Surrogate-model predictions

## rhombohedral AlLaO<sub>3</sub>, Be–Zr defect pair (Be<sub>La</sub>–Zr<sub>Al</sub>)
ML-DFT-HSE06 results
remark: shallow levels aren't counted
transition level ε(3+/2+) measured from the VBM: 0.09 eV

## α-quartz SiO<sub>2</sub> (P3<sub>2</sub>21), Sc–N defect pair (Sc<sub>Si</sub>–N<sub>i</sub>)
ML-DFT-HSE06 results
remark: shallow levels aren't counted
transition level ε(2+/+) measured from the VBM: 0.47 eV

## BN (F-43m), pair made of substitutional Cu on the B site and substitutional Nb on the B site
surrogate DFT-HSE06 results
remark: shallow levels aren't counted
transition level ε(+/0) measured from the VBM: 1.81 eV

## MgO (Fm-3m), C on Mg's site next to Y on Mg's site
ML-DFT-HSE06 results
remark: shallow levels aren't counted
transition level ε(+/0) measured from the VBM: 5.07 eV

## monoclinic HfO2 (P21/c), As on O's site next to P on Hf's site
ML-estimated DFT-HSE06 results
remark: shallow levels aren't counted
transition level ε(2+/0) measured from the VBM: 2.21 eV

## 4H-SiC, Ga-for-Si substitution neighboring a vanadium-for-Si substitution
ML-DFT-HSE06 results
remark: shallow levels aren't counted
transition level ε(-/2-) measured from the VBM: 2.56 eV

## hexagonal La2O3 (P-3m1), C on La's site next to N on O's site
estimated DFT-HSE06 results
remark: shallow levels aren't counted
transition level ε(0/2-) measured from the VBM: 4.1 eV

## Si-I, Ag–Zr defect pair (Ag<sub>Si</sub>–Zr<sub>Si</sub>)
ML-predicted DFT-HSE06 results
remark: shallow levels aren't counted
transition level ε(0/-) measured from the VBM: 0.68 eV

## beta-Ga<sub>2</sub>O<sub>3</sub> (C2/m), Ge–F defect pair (Ge<sub>Ga</sub>–F<sub>i</sub>)
ML-predicted DFT-HSE06 results
remark: shallow levels aren't counted
transition level ε(+/0) measured from the VBM: 0.82 eV

## sphalerite ZnSe, Si–Sn defect pair (Si<sub>Zn</sub>–Sn<sub>Zn</sub>)
estimated DFT-HSE06 results
remark: shallow levels aren't counted
transition level ε(2+/0) measured from the VBM: 2.01 eV

## alpha-GaN, C–Si defect pair (C<sub>Ga</sub>–Si<sub>N</sub>)
ML-DFT-HSE06 results
remark: shallow levels aren't counted
transition level ε(3+/2+) measured from the VBM: 0.56 eV

## monoclinic ZrO<sub>2</sub>, Al–Ta defect pair (Al<sub>Zr</sub>–Ta<sub>Zr</sub>)
ML-estimated DFT-HSE06 results
remark: shallow levels aren't counted
transition level ε(+/0) measured from the VBM: 0.71 eV

## ZB GaAs, Cr–Ni defect pair (Cr<sub>i</sub>–Ni<sub>i</sub>)
ML-predicted DFT-HSE06 results
remark: shallow levels aren't counted
transition level ε(+/0) measured from the VBM: 0.93 eV

## wurtzite AlN, Cd–O defect pair (Cd<sub>Al</sub>–O<sub>i</sub>)
estimated DFT-HSE06 results
remark: shallow levels aren't counted
transition level ε(+/0) measured from the VBM: 0.44 eV

## 2H-WSe2 (P63/mmc), Ni on W's site next to Si on W's site
ML-predicted DFT-HSE06 results
remark: shallow levels aren't counted
transition level ε(0/-) measured from the VBM: 0.36 eV

## theta-Al<sub>2</sub>O<sub>3</sub>, As–Co defect pair (As<sub>O</sub>–Co<sub>i</sub>)
surrogate DFT-HSE06 results
remark: shallow levels aren't counted
transition level ε(4+/3+) measured from the VBM: 0.68 eV

## ZrHfO<sub>4</sub> (Pc), Mn–S defect pair (Mn<sub>Zr</sub>–S<sub>O</sub>), compositionally ordered alloy
ML-estimated DFT-HSE06 results
remark: shallow levels aren't counted
transition level ε(5+/3+) measured from the VBM: 1.17 eV

## zircon-type HfSiO<sub>4</sub>, B–Mo defect pair (B<sub>Si</sub>–Mo<sub>Si</sub>)
ML-predicted DFT-HSE06 results
remark: shallow levels aren't counted
transition level ε(0/-) measured from the VBM: 4.11 eV

## β-Si<sub>3</sub>N<sub>4</sub>, C–Fe defect pair (C<sub>N</sub>–Fe<sub>i</sub>)
ML-predicted DFT-HSE06 results
remark: shallow levels aren't counted
transition level ε(+/0) measured from the VBM: 2.02 eV

## zinc-blende GaP (F-43m), W on Ga's site next to interstitial H
ML-DFT-HSE06 results
remark: shallow levels aren't counted
transition level ε(2+/+) measured from the VBM: 0.37 eV

## α-quartz GeO2 (P3121), Be on Ge's site next to Lu on Ge's site
surrogate DFT-HSE06 results
remark: shallow levels aren't counted
transition level ε(0/-) measured from the VBM: 2.33 eV

## zinc blende InP, F–N defect pair (F<sub>P</sub>–N<sub>i</sub>)
ML-predicted DFT-HSE06 results
remark: shallow levels aren't counted
transition level ε(+/0) measured from the VBM: 1.32 eV

## rutile SnO<sub>2</sub>, H–N defect pair (H<sub>i</sub>–N<sub>i</sub>)
ML-estimated DFT-HSE06 results
remark: shallow levels aren't counted
transition level ε(3+/2+) measured from the VBM: 0.76 eV

## 2H-MoS<sub>2</sub> (P6<sub>3</sub>/mmc), Si–W defect pair (Si<sub>Mo</sub>–W<sub>Mo</sub>)
ML-DFT-HSE06 results
remark: shallow levels aren't counted
transition level ε(0/-) measured from the VBM: 0.29 eV